Machine-learning estimates for possibly hypothetical materials (not simulated directly)

ML-r2SCAN meta-GGA gives Ra(BrO3)2 [Cc, No. 9] a birefringence of 0.084.
ML-HSE06 hybrid DFT predicts that KErS2 [R-3m] has a birefringence of 0.219.
ML-r²SCANh, of the electrons alone, at long wavelengths gives KNbO2 [P6_3/mmc, No. 194] a birefringence of 1.270.
ML-HSE06 hybrid DFT gives Sc4Bi2Te3S6 [P1] a birefringence of 0.442.